ordered Hf₀.₅Zr₀.₅O₂ (#4), oxygen self-interstitial, in the growth regime where the defect forms most readily / ML-r²SCAN with HSE06 band edges (remark: further charges may be stable) / formation energy for EF in the middle of the band gap 1.5 eV